ML-r²SCAN+rVV10 predicts that CeBrCl3 in C2/m has a hole effective mass mp* of 3.04 m₀. ML-r²SCAN gives PuLa2Na3S6 in C2/m a hole effective mass mp* of 16.4 m₀. ML-r²SCAN+rVV10 predicts that As3P7H16C23Cl13 in P21/c has a hole effective mass mp* of 4.1 m₀. ML-r²SCAN+rVV10 gives Rb2Y6ThHf3O18 in P21/m a hole effective mass mp* of 4.7 m₀. ML-HSE06 with spin-orbit coupling where it matters, averaged at 300 K, over all directions gives Ba9Na3SiSn2S9 in Pban an average hole effective mass (HSE06) of 1.41 m₀. ML-r²SCAN+rVV10 predicts that Ba3H9Li2NO7S in P-1 has a hole effective mass mp* of 9.3 m₀. ML-r²SCAN+U gives FeTeO5H in Pnma a hole effective mass mp* of 3.6 m₀. ML-r²SCAN+rVV10 predicts that LuAgCs2Br6 in Fm-3m has a hole effective mass mp* of 0.91 m₀. ML-r²SCAN predicts that ScCa2SbO6 in R3 has a hole effective mass mp* of 4.4 m₀. ML-r²SCAN+U gives V3MnCr2O8 in C2/m a hole effective mass mp* of 4.3 m₀. ML-r²SCAN predicts that Zn3ScK6F20 in P21 has a hole effective mass mp* of 14.5 m₀. ML-r²SCAN+rVV10 predicts that Se9H10Br3NPd in P-1 has a hole effective mass mp* of 3.05 m₀. ML-r²SCAN gives Sn7MnO16 in Immm a hole effective mass mp* of 1.91 m₀. ML-r²SCAN gives MoInCa2O6 in P21/c a hole effective mass mp* of 6.6 m₀. ML-r²SCAN+rVV10 gives Mg2Sc7InS14 in P-1 a hole effective mass mp* of 1.05 m₀. ML-r²SCAN predicts that TlTiLi4NaO7 in P-1 has a hole effective mass mp* of 3.6 m₀.